Estimates from a network trained on simulations for real and hypothetical materials (not calculations):

With ML-r2SCAN+rVV10, we obtain for MnTe5 (Cmcm) (remark: without LO-TO splitting) a top optical phonon of 206 cm-1. Calculations on La2ZnWO6 (Pca2_1) with ML-r2SCAN (remark: without LO-TO splitting) yield a top optical phonon of 711 cm-1. Calculations on sodium periodate (P2_1/c) with ML-r2SCAN (remark: without LO-TO splitting) yield a top optical phonon of 881 cm-1. Calculations on Na3Fe3(PO4)4 (C2/c) with ML-r2SCAN+U (remark: without LO-TO splitting) yield a top optical phonon of 1185 cm-1.